1. MnScSi (space group Imma, #74), neutral silicon vacancy defect (VSi), μ_Si at the Si-rich limit: ML-DFT-r2SCAN E_f (unrelaxed) 3.00 eV
2. PtY₂SrO₆ (space group P2₁/c, #14): ML-DFT-r2SCAN transverse wave speed cT 2.80 km/s